Approximate values from a learned model for possibly hypothetical materials (not simulated directly).

formula; method; remark; estimated Tauc optical gap [eV]
Si–Zr–Hf–O glass (22.7 at.% Si, 6.7 at.% Zr, 4 at.% Hf and 66.7 at.% O); ML-r2SCAN with HSE06's shift; "a learned potential made the glass; this method failed a lab check"; 5.89
Y–Al–La–O glass (35.2 at.% Y, 2.8 at.% Al, 2 at.% La and 60 at.% O); ML-r2SCAN with HSE06's shift; "a learned potential made the glass; this method failed a lab check"; 5.26
Ta–Ga–O glass (24.9 at.% Ta, 5.1 at.% Ga and 70 at.% O); ML-r2SCAN with HSE06's shift; "a learned potential made the glass; this method failed a lab check"; 4.73
amorphous Mg53Mn32B15 oxynitride with 40% N; ML-r2SCAN with HSE06's shift; "a learned potential made the glass; this method failed a lab check"; 3.27
WSnTe glass (atomic ratio W:Sn:Te = 12:8:80); ML-r2SCAN with HSE06's shift; "a learned potential made the glass; this method failed a lab check"; 0.58
amorphous Ta56Co44 oxide; ML-r2SCAN with HSE06's shift; "a learned potential made the glass; this method failed a lab check"; 4.32
amorphous Ta58Bi27Nb15 oxide; ML-r2SCAN with HSE06's shift; "a learned potential made the glass; this method failed a lab check"; 4.18
amorphous Ag13Se87; ML-r2SCAN with HSE06's shift; "a learned potential made the glass; this method failed a lab check"; 0.89